Estimated by a model fitted to DFT

Formula; Symmetry; Case; Theory; Result
o-HfO2; Pca21; complex of an extra Be atom between lattice sites and a single N atom replacing O at nearest-neighbour separation; estimated HSE06; pair binding energy at total charge +7 -1.09 eV
4H-SiC; P63mc; substitutional boron on the silicon sublattice next to hydrogen in place of one carbon atom; estimated HSE06; binding energy with pair and constituents neutral 1.97 eV